Estimates, from a fitted model

For each compound: ML-estimated thermal conductivity [W/(cm K)]; ML-estimated compression modulus [GPa]; ML-estimated heat of formation [eV atom⁻¹]
Rb4Ga3Ag3Te5S3: 0.00425 21.7 -0.78
Li0.92Rb0.08F (Fm-3m): 0.0473 59 -3.2
NiAs3: 0.162 109 -0.19
Ba3Ir2O7: 0.0226 122 -2.1
LiAg5Te3: 0.00259 44.9 -0.30
Ag2Si0.95Ge0.05S3: 0.00244 55 -0.48
KZnBi: 0.0211 26.3 -0.36
SiNiO3: 0.071 141 -2.4
CaPbO3: 0.0277 130 -2.0
DyCuSb: 0.071 75 -0.76
CaMnC2O6: 0.0376 95 -2.2
KYbO2: 0.0429 90 -3.0
SiRhSe3: 0.050 44.7 -0.54
La0.58Sr0.42B6: 0.457 171 -0.47
Na3SiP7: 0.0216 33.5 -0.41
LiY0.89Lu0.11F4: 0.0485 82 -4.1
Ca4GdGa3O10: 0.0245 115 -3.0
AuP2: 0.0269 94 -0.13
ReCl2.97Br0.03: 0.0136 11.5 -0.75
Cr4Ni3S3: 0.0260 112 -0.53
Lu3In5O12: 0.073 168 -2.7
Ag3CsTe2 (C2/m): 0.00242 27.6 -0.47
YbBe2Sb2: 0.051 59 -0.45
BiAuSCl2 (Cmcm): 0.0065 37.1 -0.58